Calculated results with some random noise added

* ferroelectric orthorhombic hafnium dioxide, C(O)–V(O) complex: approximate hybrid DFT (HSE06) binding energy (positive if they attract) (C_O(-2) + v_O(-2) → C_O–v_O(-4)) 0.1 eV
* 4H-SiC in P63mc, Mg on Si's site next to Ti on Si's site: approximate hybrid DFT (HSE06) binding energy (positive if they attract) (Mg_Si(-1) + Ti_Si(0) → Mg_Si–Ti_Si(-1)) 0.23 eV